AlP0.9375Sb0.0625/GaAs0.75P0.25 heterojunction, coherently strained to (001)-oriented AlP | ML-HSE06 with spin–orbit coupling (remark: this method failed a lab check) | electron barrier from the first layer into the second: 0.6 eV
aluminum nitride/In0.1875Al0.5Ga0.3125N heterojunction, coherently strained to (10−10)-oriented GaN | ML-HSE06 with spin–orbit coupling (remark: this method failed a lab check) | electron barrier from the first layer into the second: -1.2 eV
In0.75Ga0.25As0.5625P0.4375/In0.6875Ga0.3125As0.5625P0.4375 heterojunction, coherently strained to (110)-oriented GaAs | ML-HSE06 with spin–orbit coupling (remark: this method failed a lab check) | electron barrier from the first layer into the second: 0.0 eV
In0.3125Al0.6875Sb/CdS0.5625Se0.4375 heterojunction, coherently strained to (110)-oriented CdTe | ML-HSE06 with spin–orbit coupling (remark: this method failed a lab check) | electron barrier from the first layer into the second: -1.2 eV
Hg0.1875Zn0.8125S0.125Te0.875/gallium antimonide heterojunction, coherently strained to (001)-oriented InP | ML-HSE06 with spin–orbit coupling (remark: this method failed a lab check) | electron barrier from the first layer into the second: 0.0 eV
GaAs0.125Sb0.875/InAs0.9375Sb0.0625 heterojunction, coherently strained to (001)-oriented GaAs0.25Sb0.75 | ML-HSE06 with spin–orbit coupling (remark: this method failed a lab check) | electron barrier from the first layer into the second: -0.8 eV
In0.125Ga0.875As0.9375P0.0625/ZnS0.5Se0.5 heterojunction, coherently strained to (001)-oriented GaAs | ML-HSE06 with spin–orbit coupling (remark: this method failed a lab check) | electron barrier from the first layer into the second: 0.3 eV
In0.5Ga0.5As/Cd0.4375Mg0.5625S on ZnSe(001) | ML-HSE06 with spin–orbit coupling (remark: this method failed a lab check) | electron barrier from the first layer into the second: 0.4 eV
AlP0.625Sb0.375/Zn0.125Mg0.875S0.0625Se0.9375 heterojunction, coherently strained to (001)-oriented InP | ML-HSE06 with spin–orbit coupling (remark: this method failed a lab check) | electron barrier from the first layer into the second: 0.2 eV
gallium arsenide/InAs0.25P0.75 heterojunction, coherently strained to (001)-oriented GaAs | ML-HSE06 with spin–orbit coupling (remark: this method failed a lab check) | electron barrier from the first layer into the second: -0.3 eV
MgS0.5625Se0.4375/In0.5625Ga0.4375As heterojunction, coherently strained to (001)-oriented ZnSe | ML-HSE06 with spin–orbit coupling (remark: this method failed a lab check) | electron barrier from the first layer into the second: -0.9 eV
InAs0.4375P0.5625/Hg0.125Cd0.875S heterojunction, coherently strained to (001)-oriented InAs | ML-HSE06 with spin–orbit coupling (remark: this method failed a lab check) | electron barrier from the first layer into the second: 0.0 eV